ML-r2SCAN+rVV10 predicts that the Zr (0001)/ZrO2 (100) (polar orthorhombic hafnia type) interface (remark: this method failed a lab check) has a wetting angle of 69 deg.
ML-r2SCAN+rVV10 predicts that the Pb (111)/Sr-terminated orthorhombic perovskite-structured SrHfO3 (010) interface (remark: this method failed a lab check) has a wetting angle of 79 deg.
ML-r2SCAN+rVV10 gives the Cu (001)/TiO2-terminated cubic perovskite-structured BaTiO3 (001) interface (remark: this method failed a lab check) a wetting angle of 109 deg.
ML-r2SCAN+rVV10 predicts that the Pb (001)/Al-terminated γ-LiAlO2-structured LiAlO2 (101) interface (remark: this method failed a lab check) has a wetting angle of 79 deg.